Learned estimates of DFT results

a-Fe₈₃Cu₁₁Zr₆ / ML-r²SCAN (remark: a learned potential made the glass) / density: 7.69 g cm⁻³
Sc [Im3̄m], dilute As impurity / ML-r²SCAN / E_sol relative to the pure solute element: -2.35 eV
pyrite-type MgO₂, Nb at the O position (Nb_O) / ML-HSE (remark: further charges may be stable) / ε(-/0) − E_v: 4.28 eV
As₃InSr₃ [Cmce] / ML-r²SCAN / predicted energy gap: 1.00 eV
Cl₆SnTlV [P1] / ML-r2SCAN+U+rVV10 / effective mass of electrons: 10.3 m0
NiO [P63mc], Li on Ni's site / ML-r²SCAN (remark: further charges may be stable) / ε(0/+) − E_v: 0.31 eV
Hf₇O₁₆Sr₂ [R3̄], (112̄0) face, from the bulk band edges / ML-HSE / ionisation energy: 6.30 eV
Sc(0001)–monolayer HfSe₂ interface / ML-r2SCAN+rVV10 / energy per unit area to separate the interface into unrelaxed slabs: 2.12 J/m²
Au₂IrSc₄Zn [R3̄m] / ML-r²SCAN / B_0: 118 GPa
Pt2Ag8Au [C2/m], (001) surface / ML-r²SCAN / work function: 4.56 eV
La₂Ru₃Si₅ [P4/mnc] / ML-r²SCAN / B_0: 149 GPa
melt-quenched amorphous In₁₉Ge₇Sb₂₀Se₅₄ / ML-r2SCAN with HSE06's shift (remark: a learned potential made the glass; this method failed a lab check) / predicted E_Tauc: 0.95 eV
melt-quenched amorphous (Al₂O₃)₀.₇₄(Lu₂O₃)₀.₂₆ / ML-r2SCAN with HSE06's shift (remark: a learned potential made the glass; this method failed a lab check) / predicted E_Tauc: 5.61 eV
Pd₄Ra₅Te [P4₂/mmc] / ML-GGA-PBEsol / formation enthalpy: -0.63 eV/atom
B₃Lu₃N [P3̄m1], (0001) face / an ML model of the study of adsorption in HSE06 (starting from r2SCAN's structures) / HSE06 adsorption energy of NH₃: -1.30 eV
ZnF₂(100) covered by Bi₄Se₃(0001) / ML-r2SCAN+rVV10 with HSE06 band edges (remark: this method failed a lab check) / Φ_Bn: 0.71 eV
K₂O₇U₂ [P2₁/c], U vacancy diffusion, ion charge: 2, path: the easiest / ML-HSE06 on a learned potential's paths / migration energy barrier: 2.48 eV
HgMoO₄(110) [P2/c] covered by Al(111) / ML-r2SCAN+rVV10 with HSE06 band edges (remark: this method failed a lab check) / Φ_Bn: 0.31 eV
Ba₂FeO₅Tl [C2/c] / ML-r2SCAN+U / formation enthalpy: -2.10 eV/atom
SrMg2Ag [Cmcm], (113) surface / ML-r²SCAN / work function: 3.20 eV
Ba₃V₂O₈(011̄2) covered by Zr(101̄1) / ML-r2SCAN+rVV10 with HSE06 band edges (remark: this method failed a lab check) / Φ_Bn: 0.66 eV
Rb2KAg3Bi2 [R-3m] / ML-r2SCAN and r2SCAN+rVV10 / static relative permittivity: 12.8
melt-quenched amorphous Ge₄₄Sb₁₅Se₄₁ / an ML model of a learned potential / density: 4.91 g cm⁻³
CsHgTeO3 [R-3m], N on O's site / ML-r2SCAN with HSE06 band edges (remark: further charges may be stable) / ε(-/0) − E_v: 1.79 eV
CoPd₅ [P4/mmm], (103) face / ML-r²SCAN / ΔE_H* (r2SCAN): -0.58 eV
BiO₆PZn₂ [Pnma], Zn hopping between interstitial positions, ion charge: 2, path: the easiest / ML-r2SCAN on a learned potential's paths / migration energy barrier: 0.52 eV
HgLiPb₂ [P2₁/c] / ML-r²SCAN / formation enthalpy: -0.14 eV/atom
Cu₅O₄Si [Pnnm] / ML-r²SCAN / effective mass of electrons: 1.37 m0
Nb₄Pt₁₅Zn₅ [I4/mcm] / ML-r²SCAN / free-carrier plasma frequency: 2.58 eV
Ba₂InNbO₆ [P2₁/c], N at the O position (N_O) / ML-DD-RSH-CAM (remark: further charges may be stable) / ε(-/0) − E_v: 2.64 eV
N₃S₂Zr₅ [R3̄m], (011̄5) face / ML-r²SCAN / E_surf: 1.48 J/m²
NdNi2S2 [I4/mmm], (103) surface / ML-RPBE / adsorption energy of atomic oxygen at the GGA-RPBE level: 0.37 eV